ML-r2SCAN+rVV10 predicts that Li$_{3}$Pd$_{2}$PaO$_{6}$ (space group #162) has an estimated minimum direct band gap with spin-orbit coupling of 1.42 eV. ML-hybrid DFT (HSE06) gives AgScTe2 (space group P-421m) an estimated minimum direct band gap with spin-orbit coupling of 0.93 eV. ML-r2SCAN+rVV10 predicts that K2CaThTe4 (space group P21/c) has an estimated minimum direct band gap with spin-orbit coupling of 1.57 eV. ML-hybrid DFT (HSE06) predicts that Cs2KHfOF5 (space group I4mm) has an estimated minimum direct band gap with spin-orbit coupling of 6.42 eV. ML-DFT (r2SCAN) gives K$_{2}$AcTaO$_{6}$ (space group #14) an estimated minimum direct band gap with spin-orbit coupling of 2.23 eV. ML-hybrid DFT (HSE06) predicts that K$_{2}$Cd(BrO$_{3}$)$_{2}$(NO$_{3}$)$_{2}$ (space group #58) has an estimated minimum direct band gap with spin-orbit coupling of 4.96 eV. ML-hybrid DFT (HSE06) predicts that Na4 Se5 U1 (space group I4, tetragonal) has an estimated minimum direct band gap with spin-orbit coupling of 1.49 eV. ML-r2SCAN+rVV10 gives KCdSbS3 (space group P21/m) an estimated minimum direct band gap with spin-orbit coupling of 2.00 eV. ML-hybrid DFT (HSE06) predicts that In$_{13}$Ga$_{2}$P$_{7}$Se$_{15}$S$_{21}$ (space group #2) has an estimated minimum direct band gap with spin-orbit coupling of 2.29 eV. ML-r2SCAN+rVV10 predicts that (C$_{6}$H$_{4}$O$_{2}$)(C$_{6}$Cl$_{2}$F$_{4}$) (space group #2) has an estimated minimum direct band gap with spin-orbit coupling of 2.69 eV. ML-DFT (r2SCAN) gives KSn (space group I41/acd) an estimated minimum direct band gap with spin-orbit coupling of 1.04 eV. ML-hybrid DFT (HSE06) predicts that La$_{2}$Si$_{2}$O$_{7}$ (space group #227) has an estimated minimum direct band gap with spin-orbit coupling of 5.28 eV. ML-DFT (r2SCAN) predicts that Sr4Nb2TeO12 (space group R3m) has an estimated minimum direct band gap with spin-orbit coupling of 3.43 eV. ML-r2SCAN+rVV10 gives Cs$_{2}$Ba$_{2}$Te$_{3}$ (space group #139) an estimated minimum direct band gap with spin-orbit coupling of 1.91 eV. ML-hybrid DFT (HSE06) predicts that AgHg2AlSe4 (space group I-42m) has an estimated minimum direct band gap with spin-orbit coupling of 0.88 eV. ML-r2SCAN+rVV10 gives Tl2HfI4Cl2 (space group C2/m) an estimated minimum direct band gap with spin-orbit coupling of 2.37 eV.